Learned estimates of DFT results for possibly hypothetical materials (not first-principles results)

CaYTiB13 (space group P-62m); ML-r2SCAN; root-mean-square Fermi velocity: 5.1 ×10⁵ m/s
Rh2NiGa3 (space group P4/mmm, no. 123); ML-r2SCAN; root-mean-square Fermi velocity: 5.5 ×10⁵ m/s